a film of In (101) on CuAu (101) was studied in ML-r²SCAN+rVV10, where its contact potential difference V_CPD equals -1.07 eV. Within ML-r²SCAN+rVV10, a film of Na (110) on CuAl (001), fit 3 is found to have a contact potential difference V_CPD of -1.59 eV.